ML estimates for materials that may not exist (not simulated directly).

ML-r2SCAN gives an intermetallic Sr6RhGa2(0001) slab (space group No. 189) an E_vac − E_F of 2.47 eV.
ML-r2SCAN+rVV10 predicts that the (011) surface of Sc2SbTe (space group Pbcm) has an E_vac − E_F of 3.64 eV.
ML-r2SCAN gives the (10-11) surface of RhSn4S8 (space group R-3m) an E_vac − E_F of 4.95 eV.
ML-r2SCAN gives the (010) surface of Ti3Ru2Si3 (space group Cmcm) an E_vac − E_F of 4.07 eV.